Estimated by a model fitted to DFT

YSi2 (103) [I41/amd] on a V (110) [Im-3m] substrate by estimated r2SCAN+rVV10 → work of interfacial separation 3.46 J/m^2